Neural-network predictions.

Pd1 Pt2 Sc3 in P-3m1, No. 164
functional: ML-r2SCAN meta-GGA
formation energy per atom including spin-orbit coupling: -1.17 eV atom⁻¹

MgS/Al0.3125Ga0.6875As on InP(001)
functional: ML-HSE06 with spin–orbit coupling
estimated energy gap of MgS: 4.00 eV

Al1 Bi1 O6 Sn1 in P4_2cm, No. 101, for T = 300 K
functional: ML-r2SCAN meta-GGA
κ_lat (c axis): 15.8 W m⁻¹ K⁻¹

As2 Hf1 in Pnma, No. 62
functional: ML-r2SCAN meta-GGA
interband contribution to ε2 at 1 eV: 24.4